{"formula": "K/CdSe(0001)", "xc": "ML-r2SCAN meta-GGA", "interfacial energy per unit area (γ_int) [J/m²]": -2.09}